Machine-learning estimates, not calculations

Cmc21 Zn2PN3(100) on Pbca HfO2(011) | ML-r2SCAN+rVV10 | work of separation 1.6 J/m²